# Machine-learning estimates for real and hypothetical materials (not first-principles results)

[ML-DFT-r2SCAN] SrCo₄Sb₈ (strontium cobalt antimonide) [I4/mmm]: Drude plasma frequency = 2.94 eV
[ML-DFT-r2SCAN] FeCoSi₂SnIr₃ [R3m]: Drude plasma frequency = 3.96 eV
[ML-DFT-r2SCAN] Ca2RhCu3Ge4 [P-4m2]: Drude plasma frequency = 5.22 eV
[ML-DFT-r2SCAN] ordered BaGa₁.₅Al₀.₅ [Fmmm]: Drude plasma frequency = 2.60 eV
[ML-DFT-r2SCAN] Ni₄CoIr₃ intermetallic [I4/mmm]: Drude plasma frequency = 4.72 eV
[ML-DFT-r2SCAN] Y₂VZn₃InGa [R3m]: Drude plasma frequency = 2.27 eV
[ML-DFT-r2SCAN] Pr₄AlSi₃ (praseodymium aluminum silicide) [Pmm2]: Drude plasma frequency = 2.83 eV
[ML-DFT-r2SCAN] Ni₂PdCu₃ intermetallic [R3̄m]: Drude plasma frequency = 5.14 eV
[ML-DFT-r2SCAN] Ti₂Ir₃Pd₃ intermetallic [P6₃/mmc]: Drude plasma frequency = 3.87 eV
[ML-DFT-r2SCAN] La₂RuZn₆ intermetallic [C2/m]: Drude plasma frequency = 3.05 eV
[ML-DFT-r2SCAN] Mg2Rh9Ir [P4/mmm]: Drude plasma frequency = 4.61 eV
[ML-DFT-r2SCAN] Al₄Fe₃Mo₂Ir₂W [I4mm]: Drude plasma frequency = 2.57 eV